* Sr2ZnCu3As4O16 [P21/m]: ML-r2SCAN shifted to the HSE06 gap ν_d 34
* NaTlAl2Br8 [R-3]: ML-r2SCAN+rVV10 shifted to the HSE06 gap ν_d 30
* Na2LaIO6 [P21/c]: ML-r2SCAN shifted to the HSE06 gap + spin-orbit coupling ν_d 39
* BaIn(BF4)F2 [P1]: ML-r2SCAN shifted to the HSE06 gap ν_d 29
* Cs2KICl2 [Pm-3m]: ML-r2SCAN+rVV10 shifted to the HSE06 gap ν_d 36
* SrCa3Y8O16 [P21/m]: ML-r2SCAN shifted to the HSE06 gap ν_d 44
* Mo8H10Cu2F4N4O2 [P21/c]: ML-r2SCAN+rVV10 shifted to the HSE06 gap ν_d 8
* LiMnCl3 [P21/m]: ML-r2SCAN+U+rVV10 shifted to the HSE06 gap ν_d 43
* K3P7 [P41]: ML-r2SCAN+rVV10 shifted to the HSE06 gap ν_d 8
* Rb4OsO4 [C2/m]: ML-r2SCAN shifted to the HSE06 gap ν_d 15
* CaSn2O5 [C2]: ML-r2SCAN shifted to the HSE06 gap ν_d 31
* CsKBeCl4 [P21/m]: ML-r2SCAN+rVV10 shifted to the HSE06 gap ν_d 54
* H25C23SN11O7 [P-1]: ML-r2SCAN shifted to the HSE06 gap ν_d 15
* Na3Al2VO6 [C2/m]: ML-r2SCAN+U shifted to the HSE06 gap ν_d 44
* erbium stannate (Er2Sn2O7) [Fd-3m]: ML-r2SCAN shifted to the HSE06 gap ν_d 45
* C20H10F2N2O2 [P-1]: ML-r2SCAN+rVV10 shifted to the HSE06 gap ν_d 9